Machine-learning estimates

[ML-r²SCAN+rVV10] 4H SiC(10-10)/trigonal CaZn2As2(10-11) (remark: this method failed a lab check): ideal work of separation = 1.4 J/m²
[ML-r²SCAN+rVV10] Fm-3m LaS(100) on P-3m1 CaMg2Sb2(0001) (remark: this method failed a lab check): ideal work of separation = 0.9 J/m²
[ML-r²SCAN+rVV10] Pnma NiGe(001) on R-3m GeSb2Te4(0001) (remark: this method failed a lab check): ideal work of separation = 0.7 J/m²
[ML-r²SCAN+rVV10] orthorhombic YSi(010)/cubic GaAs(110) (remark: this method failed a lab check): ideal work of separation = 1.4 J/m²
[ML-r²SCAN+rVV10] tetragonal MoSi2(101)/D03 LaMg3(100) (remark: this method failed a lab check): ideal work of separation = 2.6 J/m²
[ML-r²SCAN+rVV10] cubic Laves phase HfMo2(111)/cubic ZrRu(100) (remark: this method failed a lab check): ideal work of separation = 5.6 J/m²
[ML-r²SCAN+rVV10] orthorhombic NdRhO3(001)/rhombohedral AlF3(10-11) (remark: this method failed a lab check): ideal work of separation = 2.0 J/m²
[ML-r²SCAN+rVV10] rhombohedral CdCl2(0001)/A15 Nb3Te(110) (remark: this method failed a lab check): ideal work of separation = 1.5 J/m²
[ML-r²SCAN+rVV10] orthorhombic Sr2In2O5(100)/trigonal HfS2(0001) (remark: this method failed a lab check): ideal work of separation = 1.0 J/m²
[ML-r²SCAN+rVV10] P21/c La2SiO5(010) on I-42m Cu2ZnSiTe4(001) (remark: this method failed a lab check): ideal work of separation = 0.6 J/m²
[ML-r²SCAN+rVV10] C49 ZrSi2(010)/hexagonal Hf5Si3(10-10) (remark: this method failed a lab check): ideal work of separation = 4.6 J/m²
[ML-r²SCAN+rVV10] orthorhombic CaSc2O4(001)/hexagonal AlB2(10-11), fit 3 (remark: this method failed a lab check): ideal work of separation = 1.6 J/m²